# Estimates from a network trained on simulations for real and hypothetical materials

With ML-HSE06, we obtain for monoclinic Cs2Na2PaTe4 [C2/m, monoclinic] an estimated E_g of 2.23 eV. With ML-r2SCAN+U+rVV10, we obtain for tetragonal Mo2WO6 [P4_2/mnm, tetragonal] (remark: without LO-TO splitting) an ω_max(Γ) of 812 1/cm. Calculations on the Bi(0001)/KBr(110) (rock salt structure) interface with ML-r2SCAN+rVV10 (remark: this method failed a lab check) yield a work of separation (WoS) of 0.20 J m-2. Calculations on B18Th5P17 [I-4] with ML-GGA-PBEsol yield a modulus of rigidity of 101 GPa. With ML-GGA-PBEsol, we obtain for the (0001) surface of hexagonal RhMoFe2 [P6_3/mmc, hexagonal] a surface energy per unit area of 2.88 J m-2. Calculations on rhombohedral zinc bromide [R-3m, rhombohedral] with ML-r2SCAN+rVV10 yield an effective hole mass of 1.65 m_0. With ML-r2SCAN+rVV10 with HSE06 band edges, we obtain for tetragonal W5Si3(110) deposited on tetragonal GeO2(100) (remark: this method failed a lab check) an electron barrier height of 0.10 eV. With ML-r2SCAN+D3, we obtain for As21Sb44Ge12Se23 glass (remark: a learned potential made the glass) a ΔE_form of -0.01 eV per atom. With ML-HSE06, we obtain for the (101) surface of orthorhombic PbPtSe [Pca2_1, orthorhombic] (from the bulk band edges) an ionization energy of 4.77 eV. Calculations on Zr5Ge3 on CdZnTe2(001) with ML-r2SCAN with HSE06 band edges (remark: this method failed a lab check) yield an electron barrier height of 0.71 eV. Calculations on an InGaAs (37.5% In)/AlSb heterostructure (substrate: In0.25Al0.75As(001)) with ML-HSE06 with spin–orbit coupling (remark: this method failed a lab check) yield a band offset CBM(second layer) − CBM(first layer) of 0.61 eV. Calculations on P-doped Al at 550 K with ML-r²SCAN yield a grain boundary segregation free energy of -0.59 eV. With ML-r2SCAN+rVV10, we obtain for hexagonal WS2(0001) with a cubic RbF(100) overlayer (remark: this method failed a lab check) a work of interfacial separation of 0.25 J m-2. With ML-HSE06, we obtain for monoclinic CoS4O13 [C2/c, monoclinic] an ion-clamped dielectric constant of 2.45. Calculations on orthorhombic ZrCu2AlS4 [I222, orthorhombic] with ML-HSE06 yield an estimated E_g of 0.10 eV. With ML-HSE06, we obtain for BaTl2Fe2Bi8Se16 [C2/m] an effective hole mass of 3.00 m_0. With ML-r2SCAN with HSE06's shift, we obtain for 66SiO2-19GeO2-15CaO glass (mol%) (remark: a learned potential made the glass; this method failed a lab check) an estimated optical band gap E_g from the Tauc plot of 5.82 eV. With ML-r2SCAN, quasi-harmonic to first order, we obtain for MnSb4 [C2/m] a r2SCAN-calculated average linear thermal expansivity at T = 300 K of 14.5 ppm/°C. With ML-r²SCAN, we obtain for Ge56Se44 glass (remark: a learned potential made the glass) a static k value of 21.5. With ML-r²SCAN, we obtain for orthorhombic RuZn2 [Pnnm, orthorhombic] a modulus of rigidity of 68 GPa. With ML-r2SCAN+rVV10, we obtain for W(110) on BaF2(110) (fluorite structure) (remark: this method failed a lab check) a work of separation (WoS) of 0.59 J m-2. With ML-r2SCAN+D3, we obtain for Si30Sb19Ge14S37 glass (remark: a learned potential made the glass) a ΔE_form of -0.20 eV per atom. With ML-r2SCAN+rVV10, we obtain for cubic SbTe3As3HPd4 [Pm-3m, cubic] a B_0 of 98 GPa. With ML-r²SCAN, we obtain for PbBiO2I [I4mm] an effective hole mass of 0.94 m_0.